Machine-learning estimates

Q: What does ML-r²SCAN give for tetragonal ordered TeGa0.5Al3.5 [P-4m2, tetragonal]?
A: The formation energy is 0.0 eV per atom.

Q: What does ML-r2SCAN+rVV10 give for triclinic Ta4Zr2Si2Cl2O17 [P-1, triclinic]?
A: The formation energy is -3.1 eV per atom.

Q: What does ML-r2SCAN+rVV10 give for monoclinic Zn2RuRe2P3 [P21/m, monoclinic]?
A: The formation energy is -0.3 eV per atom.

Task: estimate the ML-r²SCAN result for monoclinic Li2NaB3H12 [P2, monoclinic].
Answer: formation energy -0.3 eV per atom